Surrogate-model predictions for possibly hypothetical materials (not simulated directly)

FeLa2B7As3N5 (R3) / ML-r2SCAN / mh*: 1.67 m_e